# Predictions of a model fitted to DFT (not calculations)

Q: What does ML-r2SCAN+rVV10 give for amorphous Nb/Si-doped HfO2 (9 cation % Nb and 5 cation % Si) (remark: a learned potential made the glass)?
A: The mass per unit volume is 8.7 g/cm3.

Task: estimate the ML-r2SCAN+rVV10 result for amorphous Sr-doped SiO2 (12 cation % Sr) (remark: a learned potential made the glass).
Answer: mass per unit volume 2.5 g/cm3

Task: estimate the ML-r2SCAN+rVV10 result for amorphous tungsten-germanium-selenium-sulfur (22 at.% W, 59 at.% Ge, 11 at.% Se and 8 at.% S) (remark: a learned potential made the glass).
Answer: mass per unit volume 7.5 g/cm3

Task: estimate the ML-r2SCAN+rVV10 result for amorphous P14Hf30Se38Te18 (remark: a learned potential made the glass).
Answer: mass per unit volume 7.3 g/cm3